{"formula": "Ca2CrC2", "sg": "C2/c", "xc": "ML-DFT (r2SCAN)", "R(633 nm) [%]": 34.9}
{"formula": "Zr3GaPtAuZn3", "sg": "P-6", "xc": "ML-DFT (r2SCAN)", "R(633 nm) [%]": 57.3}